Surrogate-model predictions for known or invented materials

At the ML-r2SCAN level, GaZn6Ag5 (Immm) shows an elastic constant C33 of 136 GPa.
According to ML-r2SCAN, Ga2RuBa (R-3m) has a visible light transmission (VLT) through a 10 nm film of 35.1 %.
According to ML-r2SCAN + spin-orbit coupling, V3Nb2AsO14 (Pmc21) has a r2SCAN band gap with spin-orbit coupling of 2.12 eV.
At the ML-r2SCAN level, Ta2SmRbO7 (P4/mmm) shows an in-plane (ab) hole effective mass of 2.02 mₑ.
According to ML-r2SCAN+rVV10, ordered In1.5Ga0.5Te (I4/mmm) has a bare conduction-electron plasma energy Ep of 4.49 eV.
According to ML-r2SCAN, CaLaPd4Si4 (P4/mmm) has an interband imaginary permittivity ε″ at 0.75 eV of 44.2.
According to ML-r2SCAN+rVV10, Bi2Cu2Pd (P21/m) has an optical absorption per unit volume of a small spherical particle in water between 400 and 700 nm of 15.4 μm²/μm³.
At the ML-r2SCAN level, YHf3Zr2Ga6 (C2/m) shows an electronic density of states at the Fermi level N(EF) of 0.601 per eV per atom.
According to ML-r2SCAN, SnAgTi4 (F-43m) has a bulk modulus of 113 GPa.
At the ML-r2SCAN level, PdV5 (P4/mmm) shows a reflectance (λ = 550 nm) of 57.1 %.
At the ML-r2SCAN level, Mo8Fe36V3Zr (I41/amd) shows an interband imaginary permittivity ε″ at 5 eV of 8.9.
At the ML-r2SCAN level, Sc2Mn5Ga4SnPd4 (P1) shows a width of the hyperbolic frequency range of 0.000 eV.